Estimates, from a fitted model

For each compound: ML-estimated dielectric constant; ML-estimated thermal conductivity κ [W/(m K)]; ML-estimated band gap [eV]; ML-estimated bulk modulus [gigapascals]; ML-estimated Young's modulus [GPa]
P-1 GdH4I3O11: 8.7 1.09 4.11 37 45.4
KCa2(HClSe4)(H2ClSe4)3·2H2O: 8.8 0.69 2.46 16 20.4
LaMgO3: 24.1 6.9 4.71 140 194
CaTi4Cu3Se12: 35.1 0.85 0.19 74 73
Fe0.7768Sc1.1652As0.035O3: 19.6 7.1 2.42 180 196
BaSm2Ru2N2O13: 13.0 1.49 1.79 75 83
Ca0.72Ba0.28SiO3: 9.6 1.91 6.81 90 119
Pr2MnCoO6: 18.1 2.59 1.22 160 169